Provenance: each value below was estimated by a machine-learned model emulating the named method, and none was calculated or measured. Some random noise has been added.

Q: What is the ML-HSE06 neutral-state binding energy for the first-neighbour pair formed by substitutional W on the Ge site and the Pt-on-Si substitution in SiGe (F-43m)? A: 0.78 eV.
Going by ML-HSE06, the pair binding energy (energy of the isolated neutral defects minus that of the neutral pair) for an extra C atom between lattice sites paired with one Ti atom in place of a host Al atom at nearest-neighbour distance in zinc-blende AlAs should be 2.49 eV.
The entry for Re at a site normally held by Si and the Ni_Si substitutional defect in adjacent positions in the orthorhombic Si2N2O lattice records the ML-HSE06 neutral-state binding energy as about 2.9 eV.
For a defect pair in monolayer WSe2 with one Be atom in place of a host W atom next to the Br-on-Se substitution, the pair dissociation energy (energy needed to split the neutral pair into isolated neutral defects) expected from ML-HSE06 is about 2.8 eV.
For the Ag_i defect at the amorphous Al2O3/Si(001) interface (remark: an idealized interface; a learned potential made the glass), the segregation energy (energy change on moving the dopant from inside the semiconductor to its most stable interface site) at the ML-r2SCAN level of theory is about -1.6 eV.
The ML-HSE06 data give the interstitial trapping energy (energy before capture minus energy after, neutral charge states throughout) for Au at an interstitial site trapped by a vacancy decorated with three B on adjacent substitutional sites in silicon as 4.8 eV.
In the ML-HSE06 description of an interstitial Cl atom paired with one C atom in an interstitial position at nearest-neighbour distance in 4H-SiC, the pair binding energy (neutral charge states, negative if unbound) is 0.87 eV.
Based on ML-HSE06, the defect binding energy (pair and separate parts all uncharged, positive means bound) for the O interstitial with O at an interstitial site as its nearest neighbour in CeO2 is estimated at -0.14 eV.
For a system consisting of a film of Sc(0001) on W2C(111) (ζ-Fe2N structure) with 1.2e15 P atoms per square centimetre at the interface (remark: this method has passed no lab check, and failed one on pairs that react), the ML-r2SCAN+rVV10 work of separation (relaxed separated slabs minus the joined interface, per unit area, with the impurity on its preferred side) is 1.43 J/m2.
For the cluster binding energy (isolated neutral vacancy and dopants minus the neutral cluster) of the S4V cluster in germanium, ML-HSE06 yields 8.65 eV.
